Approximate values: calculated results with some random noise added.

Here the barrier to long-range migration in three dimensions for Si migration by the interstitial mechanism in CaF2 (Fm-3m, fluorite-type, charge +4) (remark: 8 of the search's elastic bands or relaxations gave no result, which could hide a lower path; r2SCAN's barrier changed by -0.53 eV from the smaller supercell to the larger, so it may not be converged in the cell's size; Not every hop of the path was converged in the final supercell; The lowest form's or the saddle's largest moves, in the smaller cell and then in HSE06, add up to over 0.8 Å, so HSE06's value is less sure) is given by approximate HSE06 hybrid DFT as about 1.51 eV.
For argon interstitial migration in ordered ferroelectric hafnium zirconate (q=0) (remark: r2SCAN's barrier changed by -0.35 eV from the smaller supercell to the larger, so it may not be converged in the cell's size), we find the approximate HSE06 hybrid DFT migration barrier along [0 0 1] to be 1.47 eV.
Density functional theory with approximate r2SCAN meta-GGA puts the barrier to long-range migration in three dimensions for N migration by the vacancy mechanism in SiC (F-43m, 3C, on C's site, paired with a vacancy of C, charge +1) at about 4.05 eV.
For zirconium interstitial migration in bixbyite scandium(III) oxide (q=+2), the barrier to long-range migration in three dimensions at the approximate HSE06 hybrid DFT level of theory is about 1.51 eV.
Applied to sulfur interstitial migration in zinc-blende aluminium arsenide (q=-2), approximate r2SCAN meta-GGA gives the barrier to long-range migration in three dimensions as 1.64 eV.
The table lists the approximate r2SCAN meta-GGA barrier to long-range migration in three dimensions for molybdenum interstitial migration in zinc-blende ZnS (q=+3, unpaired electrons: 3) as 1.3 eV.
